Provenance: each value below was estimated by a machine-learned model emulating the named method, and none was calculated or measured. Some random noise has been added.

Here the defect-pair binding energy (all species neutral, positive for attraction) for a defect pair in GaP with the F_i defect next to H at a site normally held by P is given by ML-estimated HSE06 as 2.88 eV.
ML-estimated r2SCAN | the TiAl(101)/CaZrO3(001) (orthorhombic perovskite structure) junction incorporating B at a dose of 8.7e14 cm^-2 (remark: not checked against measurements) | relaxed separation work (lower of the values for leaving the impurity on the film or on the substrate) | 1.8 J/m²
Within ML-estimated r2SCAN, the bulk-to-interface segregation energy for Nb at an interstitial site at the interface of Ge(001) with an overlayer of CuZn (remark: an idealized interface) comes to -1.96 eV.
As for a single Hf interstitial immediately neighbouring the Bi-on-Si substitution in SiGe (F-43m), the pair binding energy (energy of the isolated neutral defects minus that of the neutral pair) with ML-estimated HSE06 comes out at 0.47 eV.
Applied to an interstitial Zn atom at the interface that Ge(111) forms with PtSi (remark: an idealized interface), ML-estimated r2SCAN gives the segregation energy per dopant atom as -1.81 eV.
The short answer is that the ML-estimated r2SCAN+rVV10 work of adhesion (energy per area to part the interface into relaxed surfaces, leaving the impurity where the energy is lower) for the Tl(0001)/OsB2(110) (ruthenium diboride structure) interface after the addition of O at 11.2 atoms per nm² (remark: this method has passed no lab check, and failed one on pairs that react) is 1.2 J/m2.
Note that the ML-estimated r2SCAN segregation energy (energy change on moving the dopant from inside the semiconductor to its most stable interface site) for a substitutional In atom at the interface between Cr3Si (A15) and Si(001) (remark: an idealized interface) is about -1.55 eV.
If ML-estimated HSE06 is used for the 1NN complex of a vacancy with the Ag-on-Si substitution in silicon, the resulting defect binding energy (pair and separate parts all uncharged, positive means bound) is 2.27 eV.
The interstitial detachment energy (cost of moving the added interstitial far from the cluster, all species neutral) obtained with ML-estimated HSE06 for a single Zn interstitial attached to the dopant-decorated vacancy Mg4V in Si is 3.34 eV.
The value we adopt for the ML-estimated HSE06 defect-pair binding energy (all species neutral, positive for attraction) of a pair of adjacent defects in Ge comprising the Zn interstitial and a single N atom replacing Ge is 2.6 eV.
When a film of Ag(111) on ζ-Fe2N-type W2C(101) with 10.6 Cl atoms per square nanometre at the interface (remark: this method has passed no lab check, and failed one on pairs that react) is treated with ML-estimated r2SCAN+rVV10, the relaxed work of separation (cost per unit area of detaching the film, with the impurity on the more favourable face) is 0.6 J/m².
